Note: every value here is a machine-learned estimate of the named method's result; none was calculated or measured. Some random noise has been added.

The predicted interfacial work of separation (both surfaces relaxed, impurity retained by the one that binds it more strongly) for Pt3Sn(111) deposited over C at 0.42 monolayer coverage on Pd-ended PdCoO2(0001) (delafossite structure) (remark: not checked against measurements), using estimated r2SCAN, is 3.0 J/m².
Property: relaxed adhesion energy (work per area to split the interface, minimized over which surface keeps the impurity); system: the Ag(001)/olivine-type BeAl2O4(100) interface after the addition of an amount of S equivalent to 0.83 ML (remark: this method failed a lab check: a work of adhesion's change between two substrates); estimated r2SCAN+rVV10 value: 0.96 J/m2.
Here the relaxed separation energy per unit area for the Co(0001)/TaN(110) (rock salt structure) boundary decorated with Al impurities at 5.5e14 cm⁻² (remark: this method has passed no lab check, and failed one on pairs that react) is given by estimated r2SCAN+rVV10 as 3.12 J/m².
In the estimated r2SCAN description of AgMg(110)/rhombohedral MoB2-type MoB2(10-14) with a sheet density of 1.3e15 S atoms per cm² between film and substrate (remark: not checked against measurements), the relaxed separation energy per unit area is about 1.27 J/m2.
In the case of an overlayer of Sn(100) on wurtzite-type GaN(10-10) with 0.42 ML of H at the buried interface (remark: this method failed its lab check), the relaxed work of separation (impurity left on the energetically preferred surface) from estimated r2SCAN+rVV10 is 1.2 J/m².
The relaxed separation work that estimated r2SCAN assigns to MoSi-ended Mo3Si(001) (A15 structure) covered first with 11.8 atoms/nm² of C and then with In(101) (remark: not checked against measurements) is about 0.7 J/m2.
Within the estimated r2SCAN approximation, the work of separation (relaxed, with the impurity staying on whichever surface gives the lower energy) for the In(101)/NiSi2(110) (fluorite structure) stack with a sheet density of 9.8e14 C atoms per cm² between the layers (remark: not checked against measurements) takes the value 0.8 J/m².
Checked the estimated r2SCAN+rVV10 work of separation for the Cd(0001)/Al-ended 211 MAX-type Ti2AlN(0001) stack with S at a coverage of 0.57 ML between the layers (remark: this method has passed no lab check, and failed one on pairs that react) and got 0.4 J/m².
